Task: estimate the ML-DFT-r2SCAN result for Pt12Rh21Ta7 (R-3m).
Answer: formation energy per atom -0.51 eV per atom

Task: estimate the ML-DFT-r2SCAN result for W4TcV5Al (R3m).
Answer: formation energy per atom -0.17 eV per atom

Q: What does ML-DFT-r2SCAN give for PdBa4 (I4_1/amd)?
A: The formation energy per atom is -0.27 eV per atom.

Task: estimate the ML-DFT-r2SCAN result for RbHf6C2N4F21 (Cm).
Answer: formation energy per atom -3.30 eV per atom

Task: estimate the ML-DFT-r2SCAN result for AgCa2Br5 (C2/m).
Answer: formation energy per atom -1.81 eV per atom

Q: What does ML-DFT-r2SCAN give for CuPtO (F-43m)?
A: The formation energy per atom is -0.18 eV per atom.

Q: What does ML-DFT-r2SCAN give for AlZnCaF7 (P2_1/c)?
A: The formation energy per atom is -3.59 eV per atom.

Task: estimate the ML-DFT-r2SCAN result for AgSAsO6 (P-31c).
Answer: formation energy per atom -0.96 eV per atom

Task: estimate the ML-DFT-PBEsol result for Fe4W3V (P6_3/mmc).
Answer: formation energy per atom -0.10 eV per atom

Q: What does ML-DFT-r2SCAN give for Ga2IrRu (Fm-3m)?
A: The formation energy per atom is -0.47 eV per atom.

Q: What does ML-DFT-r2SCAN give for titanium(IV) carbide (TiC) (P4/mmm)?
A: The formation energy per atom is -0.74 eV per atom.

Task: estimate the ML-DFT-r2SCAN result for Cu5Co2Fe2Hf5 (C2).
Answer: formation energy per atom -0.16 eV per atom

Q: What does ML-DFT-r2SCAN give for Cu6Co21Al25Sr10Ge16 (P4_2/mnm)?
A: The formation energy per atom is -0.38 eV per atom.

Task: estimate the ML-DFT-r2SCAN result for CrIn5Lu6O18 (Cm).
Answer: formation energy per atom -2.86 eV per atom

Q: What does ML-DFT-r2SCAN give for MoGa2O6 (Pbcn)?
A: The formation energy per atom is -2.03 eV per atom.

Task: estimate the ML-DFT-r2SCAN result for RuCuPdRh (F-43m).
Answer: formation energy per atom 0.11 eV per atom

Q: What does ML-r²SCAN+rVV10 give for SiAs4Se8 (C2)?
A: The formation energy per atom is -0.16 eV per atom.

Task: estimate the ML-DFT-r2SCAN result for Ti4Al2N3 (P4_2/mnm).
Answer: formation energy per atom -1.41 eV per atom

Task: estimate the ML-vdW-DF3-opt2 result for CoNb2Ta2Ce4S16 (P31m).
Answer: formation energy per atom -1.45 eV per atom

Task: estimate the ML-r²SCAN+rVV10 result for Sn4CsS8 (R-3m).
Answer: formation energy per atom -0.65 eV per atom

Q: What does ML-DFT-r2SCAN give for NiGeSb2 (P2_1/c)?
A: The formation energy per atom is -0.05 eV per atom.

Q: What does ML-r²SCAN+rVV10 give for TlCs2As (C2/m)?
A: The formation energy per atom is -0.44 eV per atom.

Q: What does ML-DFT-r2SCAN give for Pd10Co5B (I4)?
A: The formation energy per atom is -0.02 eV per atom.

Q: What does ML-DFT-HSE06 give for SnGe2O6 (P4_2/mnm)?
A: The formation energy per atom is -1.64 eV per atom.

Q: What does ML-DFT-r2SCAN give for CuPt6CaB2 (P6/mmm)?
A: The formation energy per atom is -0.53 eV per atom.

Task: estimate the ML-DFT-r2SCAN result for Pt25Co6V3U2 (Cmmm).
Answer: formation energy per atom -0.41 eV per atom

Q: What does ML-DFT (LDA) give for Ra5N3 (R-3m)?
A: The formation energy per atom is -0.43 eV per atom.

Task: estimate the ML-DFT-r2SCAN result for In4Mg5 (C2/m).
Answer: formation energy per atom -0.08 eV per atom

Q: What does ML-DFT-HSE06 give for OsTa3IrIn3Bi8O28 (P1)?
A: The formation energy per atom is -1.63 eV per atom.

Q: What does ML-DFT-r2SCAN give for Cu2Si2Ni3Ir (C2/m)?
A: The formation energy per atom is -0.34 eV per atom.

Task: estimate the ML-DFT-r2SCAN result for Yb2MgS2O14Te2 (P-1).
Answer: formation energy per atom -2.12 eV per atom

Task: estimate the ML-DFT-r2SCAN result for Nb2Mg4La2SbN9 (Pccm).
Answer: formation energy per atom -1.11 eV per atom